Estimates for ideal, clean interfaces

At the surrogate r2SCAN+rVV10 level, P63/mmc Tm(10-11) on Pmmn Cu3Ge(001) shows a work of separation of 3.06 J/m².
According to surrogate r2SCAN+rVV10, rock-salt PaN(111) on hexagonal Re(0001) has a work of separation of 4.81 J/m².